Neural-network predictions for materials that may not exist (not simulated directly).

With ML-HSE06, we obtain for a H interstitial in MoY6O12 (R-3, no. 148) (remark: further charges may be stable) a transition level above valence band (+1/0) of 2.8 eV.
Calculations on a C-for-O substitution in VLaO4 (P2_1/c, no. 14) with ML-r²SCAN with HSE06 band edges (remark: further charges may be stable) yield a transition level above valence band (+1/0) of 3.4 eV.
With ML-HSE06, we obtain for a Se-on-Cs antisite in ordered Cs2Te1.5Se1.5Au2 (P4mm, no. 99) (remark: further charges may be stable) a transition level above valence band (+1/0) of 0.4 eV.
With ML-r²SCAN with HSE06 band edges, we obtain for a Ce-for-In substitution in ordered In0.5Ga1.5O3 (P-1, no. 2) (remark: further charges may be stable) a transition level above valence band (+1/0) of 2.8 eV.
With ML-HSE06, we obtain for Br on S's site in Sc2S3 (I41/amd) (remark: further charges may be stable) a transition level above valence band (+1/0) of 2.0 eV.
Calculations on a F-for-Te substitution in WTe2 (P6_3/mmc, no. 194) with ML-HSE06 (remark: further charges may be stable) yield a transition level above valence band (+1/0) of 0.7 eV.
With ML-r²SCAN with HSE06 band edges, we obtain for Sn on Ga's site in GaAl15Si8Se8 (C2) (remark: further charges may be stable) a transition level above valence band (+1/0) of 1.5 eV.
With ML-HSE06, we obtain for a Co-for-Be substitution in BeO (P6_3mc, no. 186) (remark: further charges may be stable) a transition level above valence band (+1/0) of 2.0 eV.
With ML-DD-RSH-CAM, we obtain for S on P's site in InP (P63mc) (remark: further charges may be stable) a transition level above valence band (+1/0) of 1.5 eV.
Calculations on a F-for-Cl substitution in NbSe2Cl2 (P-1, no. 2) with ML-HSE06 (remark: further charges may be stable) yield a transition level above valence band (+1/0) of 0.1 eV.
With ML-r²SCAN+rVV10 with HSE06 band edges, we obtain for an In interstitial in In7ZrSiAs7 (Pc, no. 7) (remark: further charges may be stable) a transition level above valence band (+1/0) of 0.6 eV.
With ML-HSE06, we obtain for a Se interstitial in Na2AuPSe4 (Pmn2_1, no. 31) (remark: further charges may be stable) a transition level above valence band (+1/0) of 0.3 eV.
With ML-HSE06, we obtain for a F-for-Se substitution in ordered Cd0.2Zn0.8Se (I-4m2, no. 119) (remark: further charges may be stable) a transition level above valence band (+1/0) of 1.8 eV.
With ML-r²SCAN+rVV10 with HSE06 band edges, we obtain for interstitial Mg in MgSnP2 (Pca21) (remark: further charges may be stable) a transition level above valence band (+1/0) of 1.8 eV.
With ML-r²SCAN with HSE06 band edges, we obtain for a N-for-O substitution in SrSnP2O8 (C2/c, no. 15) (remark: further charges may be stable) a transition level above valence band (+1/0) of 0.6 eV.
Calculations on a Se-for-P substitution in CdP2 (P4_32_12, no. 96) with ML-r²SCAN with HSE06 band edges (remark: further charges may be stable) yield a transition level above valence band (+1/0) of 1.6 eV.
Calculations on an O-for-N substitution in C2H7NS (Cc, no. 9) with ML-HSE06 (remark: further charges may be stable) yield a transition level above valence band (+1/0) of 2.1 eV.
With ML-DD-RSH-CAM, we obtain for Fe on Tb's site in BeTb2GeN4 (I-42m) (remark: further charges may be stable; 4f levels left out) a transition level above valence band (+1/0) of 0.2 eV.
With ML-r²SCAN+rVV10 with HSE06 band edges, we obtain for a F-for-Se substitution in MgSe2 (P-3m1, no. 164) (remark: further charges may be stable) a transition level above valence band (+1/0) of 0.3 eV.
With ML-HSE06, we obtain for an As interstitial in InAgK2As2 (Cmce, no. 64) (remark: further charges may be stable) a transition level above valence band (+1/0) of 0.3 eV.
With ML-HSE06, we obtain for Pt on O's site in Ba2SiO4 (Pnma) (remark: further charges may be stable) a transition level above valence band (+1/0) of 2.5 eV.
With ML-HSE06, we obtain for Cl on S's site in BiInS2 (P3m1) (remark: further charges may be stable) a transition level above valence band (+1/0) of 1.0 eV.
With ML-HSE06, we obtain for an O-for-As substitution in FeAs4 (C2/c, no. 15) (remark: further charges may be stable) a transition level above valence band (+1/0) of 0.6 eV.
With ML-HSE06, we obtain for a Bi interstitial in BiSrRb (Pnma, no. 62) (remark: further charges may be stable) a transition level above valence band (+1/0) of 0.6 eV.